Ca₂ZnPAs (P2₁/m) by ML-r2SCAN+SOC => conduction band spin splitting parameter αc 0.0000 eV Å
TiPdSi (titanium palladium silicide) (Pnma) by ML-r2SCAN meta-GGA => total DOS at the Fermi energy calculated with SOC 0.126 per eV per atom